compound & space group & theory & remark & result \\
\hline
Ir4Ni3La2 & C2/m, No. 12 & ML-r2SCAN meta-GGA & - & plasma frequency 2.8 eV \\
Hf0.81Lu0.19O1.27N0.423 glass & - & ML-r²SCAN+rVV10 & a learned potential made the glass & ρ 9.8 g/cm3 \\